# Neural-network predictions for real and hypothetical materials (not simulated directly)

## Hf₃AlN(001) on top of Cu₃Al(001)
ML-r2SCAN+rVV10 results
shortest distance across the interface: 2.41 Å

## V₃B₂(110) on top of TmOI(001)
ML-r2SCAN+rVV10 results
shortest distance across the interface: 2.75 Å